# Properties predicted by machine learning for known or invented materials (not first-principles results)

| formula | space group | method | ΔE_f [eV/atom] |
|---|---|---|---|
| Ac2MgSiN4 | I-4 | ML-r²SCAN+rVV10 | -1.34 |
| C10H12N2O6SZn | C2/c | ML-r²SCAN+rVV10 | -0.50 |